These calculated values have been blurred a little, so none is exact

## IGZO (InGaZnO<sub>4</sub>) (P2/m), nearest-neighbor F<sub>O</sub>–Al<sub>Zn</sub> pair, ordered arrangement of the alloy atoms
approximate DFT-HSE06 results
binding energy E<sub>b</sub> for neutral pair from neutral constituents (positive means attraction): -0.44 eV

## α-alumina (R-3c), nearest-neighbor O<sub>i</sub>–Si<sub>Al</sub> pair
approximate DFT-HSE06 results
binding energy E<sub>b</sub> for Si<sub>Al</sub>′ + O<sub>i</sub>′′ → (Si<sub>Al</sub>–O<sub>i</sub>)′′′ (positive means attraction): 0.5 eV

## 3C-silicon carbide, nearest-neighbor H<sub>i</sub>–V<sub>C</sub> pair
approximate DFT-HSE06 results
binding energy E<sub>b</sub> for V<sub>C</sub><sup>••</sup> + H<sub>i</sub>′ → (V<sub>C</sub>–H<sub>i</sub>)<sup>•</sup> (positive means attraction): 2.26 eV

## diamond-cubic Ge (Fd-3m), vacancy of Ge next to interstitial H
approximate DFT-HSE06 results
binding energy E<sub>b</sub> for V<sub>Ge</sub>′′ + H<sub>i</sub>′ → (V<sub>Ge</sub>–H<sub>i</sub>)′′′ (positive means attraction): 2.26 eV

## ZB gallium arsenide, nearest-neighbor Zn<sub>Ga</sub>–As<sub>Ga</sub> pair
approximate DFT-HSE06 results
binding energy E<sub>b</sub> for n-type limit, E<sub>F</sub> = E<sub>c</sub> (positive means attraction): -0.24 eV

## ferroelectric orthorhombic hafnium oxide, nearest-neighbor La<sub>Hf</sub>–Al<sub>Hf</sub> pair
approximate DFT-HSE06 results
remark: the host may rearrange around Al_Hf–La_Hf(0)
binding energy E<sub>b</sub> for neutral pair from neutral constituents (positive means attraction): 1.67 eV

## monoclinic ZrO2 (P21/c), C on O's site next to Ga on Zr's site
approximate DFT-HSE06 results
remark: the host may rearrange around C_O–Ga_Zr(+5); C_O–Ga_Zr(+5) may not be converged; C_O(+6) may not be converged
binding energy E<sub>b</sub> for C<sub>O</sub><sup>••••••</sup> + Ga<sub>Zr</sub>′ → (C<sub>O</sub>–Ga<sub>Zr</sub>)<sup>•••••</sup> (positive means attraction): 2.25 eV

## hexagonal gallium nitride, nearest-neighbor F<sub>i</sub>–S<sub>N</sub> pair
approximate DFT-HSE06 results
remark: the host may rearrange around S_N–F_i(+2); F_i can rearrange into a lower defect
binding energy E<sub>b</sub> for p-type limit, E<sub>F</sub> = E<sub>v</sub> (positive means attraction): -0.35 eV